Surrogate-model predictions

P4mm BaTiO3(100) covered by R-3m B13C2(0001) by ML-estimated r2SCAN+rVV10 (remark: this method failed a lab check: work of separation) → W_sep 2.81 J/m^2
Fm-3m Ir(111) on Fm-3m YSe(100) by ML-estimated r2SCAN+rVV10 → W_sep 3 J/m^2